Machine-learning estimates, not calculations

According to ML-r2SCAN+rVV10, P63/mmc Os(10-10) on P63mc InN(11-20) (remark: this method failed a lab check: work of separation) has a separation work of 3.43 J/m^2.